Estimated by a model fitted to DFT

Formula, Space group, Case, Method, Remark, Result
monoclinic hafnia, -, niobium–niobium defect pair (NbHf–NbHf), ML-HSE06, shallow levels aren't counted, charge-state transition level (1-/2-) referenced to the VBM 4.8 eV
alpha-aluminum oxide, -, beryllium–phosphorus defect pair (BeAl–PAl), ML-HSE06, -, E_bind for Fermi level at the conduction band minimum (isolated defects minus complex) -1.04 eV
silicon carbide, P63mc, "I_i migration, 4H, singly negative", ML-predicted r²SCAN, -, migration barrier 1.4 eV
monoclinic zirconium dioxide, P21/c, arsenic–yttrium defect pair (AsZr–YZr), estimated HSE06, shallow levels aren't counted, charge-state transition level (2-/4-) under the CBM 0.42 eV